Machine-learning estimates, not calculations

rutile TiO2, Al on Ti's site next to Re on Ti's site by ML-HSE06 (remark: shallow levels aren't counted) => transition level above valence band (+2/+1) 2.05 eV
germanium, As on Ge's site next to Hf on Ge's site by ML-predicted HSE06 => binding energy (positive if they attract) (As_Ge(+1) + Hf_Ge(0) → As_Ge–Hf_Ge(+1)) 0.31 eV
α-aluminum oxide (R$\bar{3}$c), complex of an interstitial vanadium atom and a vacant Al site by ML-estimated HSE06 => E$_{bind}$ for neutral defects (isolated defects minus complex) 12.65 eV
4H-SiC (P63mc), 1NN complex of the Fe-on-C substitution with a single Si atom replacing C by estimated HSE06 => binding energy associated with Fe_C(+2) + Si_C(0) → Fe_C–Si_C(+2) 0.64 eV
SnO2 (P42/mnm), K(i)(+1), rutile by estimated HSE06 => migration barrier 0.36 eV
HfZrO4 (Pc), 1NN complex of substitutional Ge on the Zr site with a single Mg atom replacing Zr, an ordered alloy by ML-estimated HSE06 => binding energy with pair and constituents neutral 0.89 eV
antiferrodistortive SrTiO3, 1NN complex of Ti at an interstitial site with the As-on-Ti substitution by estimated HSE06 => binding energy at E_F = the conduction band's bottom 0.46 eV
WSe2 (P63/mmc), copper migration by the interstitial mechanism, bulk 2H, charge +2 by ML-estimated HSE06 => migration energy 0.72 eV
InP, Ti(i)(+3), zinc-blende by ML-r2SCAN => long-range migration barrier 1.64 eV
monoclinic HfO2, nearest-neighbor pair of substitutional O on the Hf sublattice and Na replacing a Hf atom by estimated HSE06 => pair binding energy at total charge -3 1.07 eV
hexagonal BN, Mg atom occupying a B site paired with Zr substituting for B by surrogate HSE06 (remark: shallow levels aren't counted) => transition level above valence band (+1/0) 1.4 eV
beta-Si3N4 (P63/m), Zn on Si's site next to interstitial O by surrogate HSE06 => binding energy (positive if they attract) (Zn_Si(-1) + O_i(0) → Zn_Si–O_i(-1)) 0.73 eV